Properties predicted by machine learning for materials that may not exist (not calculations).

With ML-r2SCAN, we obtain for Ba₃MgRu₂O₉ [P3̄m1] a shear modulus of elasticity of 86 GPa.
With ML-r²SCAN with HSE06's shift, we obtain for GeTeS glass (atomic ratio Ge:Te:S = 21:11:68) (remark: a learned potential made the glass; this method failed a lab check) an estimated optical band gap (Tauc) of 1.82 eV.
With ML-r2SCAN, we obtain for Te and Bi on each other's sites in BiTeSe [P21/c] (charge: 0) a swap energy ΔE_swap for two nearby atoms of 1.02 eV.
Calculations on Sn–Si–Zn–O glass (27.7 at.% Sn, 3.8 at.% Si, 2.7 at.% Zn and 65.8 at.% O) with ML-r²SCAN+rVV10 (remark: a learned potential made the glass) yield an elastic modulus of 117 GPa.